Surrogate-model predictions

According to ML-HSE06, a complex of a Fe_Si substitution and an extra, interstitial C atom in 4H-SiC (remark: shallow levels aren't counted) has a thermodynamic charge transition level (-1/-2) from the valence band of 2.89 eV. According to ML-estimated HSE06, an interstitial vanadium atom adjacent to an interstitial C atom in baddeleyite-type HfO₂ (remark: shallow levels aren't counted) has a transition level above valence band (-1/-2) of 4.83 eV.